Machine-learning estimates, not calculations

compound; functional; remark; result
tetragonal MnIr(112) grown on cubic Ir(100); surrogate r2SCAN+rVV10; -; work of interfacial separation 5.09 J/m^2
cubic TaN(100) grown on hexagonal Ti₂InN(0001); surrogate r2SCAN+rVV10; -; work of interfacial separation 4.24 J/m^2
trigonal Sc₂C(011̄1) grown on trigonal CaCd₂P₂(101̄1); surrogate r2SCAN+rVV10; this method failed a lab check: work of separation; work of interfacial separation 1.25 J/m^2
orthorhombic NiSi(011) grown on tetragonal Sn(110); surrogate r2SCAN+rVV10; -; work of interfacial separation 1.78 J/m^2
cubic LaCd(110) grown on monoclinic Sr₂Ru₃O₁₀(100); surrogate r2SCAN+rVV10; -; work of interfacial separation 3.7 J/m^2
Pm-3m Cu3Au(100) on Pm-3m VIr3(110); surrogate r2SCAN+rVV10; -; work of interfacial separation 4.08 J/m^2
Ce(111) on Pd₂Si(0001); surrogate r2SCAN+rVV10; this method has passed no lab check, and failed one on pairs that react; work of separation (WoS) 3.1 J/m^2
trigonal Co₂AlSi₂(112̄0) grown on cubic Co₂MnSi(110); surrogate r2SCAN+rVV10; -; work of interfacial separation 3.82 J/m^2
Sr(111) on 4H-type SiC(112̄0); surrogate r2SCAN+rVV10; this method failed its lab check; work of separation (WoS) 2.12 J/m^2
tetragonal FeGa₃(001) grown on rhombohedral CuGaO₂(011̄2); surrogate r2SCAN+rVV10; -; work of interfacial separation 1.16 J/m^2
Sb(0001) on YAlO₃(010); surrogate r2SCAN+rVV10; this method failed a lab check: a work of adhesion's change between two substrates; work of separation (WoS) 0.89 J/m^2
cubic HoTl(100) grown on orthorhombic FeP₂(010); surrogate r2SCAN+rVV10; this method failed a lab check: work of separation; work of interfacial separation 3.13 J/m^2